Machine-learning estimates, not calculations

Compound, Functional, Remark, Interfacial work of separation [J m-2]
R-3m PdCoO2 (01-12)/Cmcm KCuO2 (110) stack, ML-predicted r2SCAN+rVV10, this method failed a lab check: work of separation, 0.52
Pt3Sn (111)/W2C (101) (ζ-Fe2N structure), ML-predicted r2SCAN+rVV10, "this method has passed no lab check, and failed one on pairs that react", 3.71
CuAu (101)/Sr-ended SrHfO3 (010) (orthorhombic perovskite structure), ML-predicted r2SCAN+rVV10, this method failed a lab check: a work of adhesion's change between two substrates, 0.95
P6/mmm VB2 (10-12)/I4/mmm Rb2HgO2 (110) stack, ML-predicted r2SCAN+rVV10, this method failed a lab check: work of separation, 2.88
Fm-3m CaS (100)/P-3m1 AgScSe2 (10-10) stack, ML-predicted r2SCAN+rVV10, -, 0.53
Pm-3m Cu3Au (100)/F-43m GaSb (100) stack, ML-predicted r2SCAN+rVV10, this method failed a lab check: work of separation, 2.02
I4/mmm Sr2ZnN2 (001)/Fm-3m MgO (100) stack, ML-predicted r2SCAN+rVV10, -, 0.51
Fd-3m HfMo2 (110)/Fm-3m SnTe (100) stack, ML-predicted r2SCAN+rVV10, this method failed a lab check: work of separation, 3.16
P63/mmc NiSb(0001) on Fm-3m Co2MnSi(111), ML-predicted r2SCAN+rVV10, -, 4.87
Fm-3m LuS (100)/P63mc KSnAs (10-10) stack, ML-predicted r2SCAN+rVV10, this method failed a lab check: work of separation, 0.76
P-6m2 WN (10-10)/Pnma NiGe (001) stack, ML-predicted r2SCAN+rVV10, -, 1.3
Pm-3m Cu3Au (110)/F-43m BN (110) stack, ML-predicted r2SCAN+rVV10, this method failed a lab check: work of separation, 1.72
Fm-3m Co (110)/Pmmn RuB2 (110) stack, ML-predicted r2SCAN+rVV10, -, 3.89
Cmcm TiSi2 (010)/Fm-3m RbI (100) stack, ML-predicted r2SCAN+rVV10, this method failed a lab check: work of separation, 0.53
Sr (111)/Al2O3 (11−20) (corundum structure), ML-predicted r2SCAN+rVV10, this method failed a lab check: a work of adhesion's change between two substrates, 1.25
Pm-3m CoAl(110) on Fm-3m NaCl(100), ML-predicted r2SCAN+rVV10, this method failed a lab check: work of separation, 0.25